Estimates, from a fitted model

# ML-estimated elastic modulus E [GPa]; ML-estimated thermal conductivity [W/(m K)]; ML-estimated Debye temperature θ_D [K]; ML-estimated enthalpy of formation [eV/atom]
lithium lanthanum aluminum silicide LiLa2Al4Si2 [Cmmm] is 116 11.3 400 -0.55
Nb1.69Mn1.31 is 216 19.4 398 -0.11
GdB0.58Rh3C0.42 is 183 11.5 315 -0.68
Ge2Pb [P63/mmc] is 63 4.83 206 0.11
Zr0.1Hf0.9TmTaNbC4 is 404 16.9 536 -0.84
Ti0.9Sn0.1 [P63/mmc] is 130 5.6 360 -0.21
Ni2.94Ge0.24Ga0.06Al0.76 [Pm-3m] is 210 17.7 450 -0.39
YAlSn2Pd2 is 122 14.4 277 -0.81